Estimated by a model fitted to DFT

- film of CuAu3(100) (Pm-3m) on Au(100) (Fm-3m): ML-predicted r²SCAN+rVV10 ideal work of separation 3.12 J/m^2